Properties predicted by machine learning for possibly hypothetical materials.

ML-r²SCAN with HSE06 band edges gives Zr on Er's site in Er3CuSnS7 (space group P63) (in the growth that favours it most) (remark: further charges may be stable) a defect formation energy E^f for a mid-gap Fermi level of 0.76 eV.
ML-r²SCAN+rVV10 with HSE06 band edges predicts that P63/m Nb3S4(10-10) on Cmcm InVO4(001) (remark: this method failed a lab check) has an n-type SBH of 1.11 eV.
ML-r²SCAN+rVV10 gives amorphous In23As29Te32Sn16 (remark: a learned potential made the glass) an E_form of -0.12 eV atom⁻¹.
ML-r2SCAN meta-GGA predicts that cubic SrFeO3(210) surface (space group #221) has a work function Φ of 4.47 eV.